Estimates, from a fitted model

Columns: ML-estimated longitudinal sound velocity [km s⁻¹]; ML-estimated formation enthalpy [eV/atom]
Nd2In3S2Br11, 2.73 -1.50
Sm2SiSe, 4.55 -1.53
ordered Sn1.5Ge0.5C, 5.2 0.39
Rb2Si2Hg3S8, 2.95 -0.81
Na3Al2Ag3S6, 3.94 -1.00
Ti2Mn2PbO7, 6.1 -2.56
Fe3Au, 4.22 0.08
MgSb, 4.07 -0.37
BaTeW3O13, 4.21 -2.17
Ba2Eu0.94Y0.06ReO6, 5.2 -2.84
Nd0.04TaB0.96O4, 7.7 -3.01
Zr1.12Sb0.9Ni0.784Ir0.196, 5.1 -0.83
Ge0.91Bi0.09Te, 3.17 -0.21
K2PdBr2Cl2, 2.73 -1.52
LiTbO2, 5.5 -3.20
Na3Dy2Cd6As7, 3.69 -0.64